Values estimated by a neural network for materials that may not exist (not first-principles results):

With ML-r²SCAN, we obtain for CuAgBaF₆ (space group Imm2, No. 44) a largest on-site spin moment (sphere-integrated) of 0.75 Bohr magnetons.
With ML-r²SCAN, we obtain for InTeO₃F (space group Pnna, No. 52) a vibrational Helmholtz free energy at 298 K of 23 meV/atom.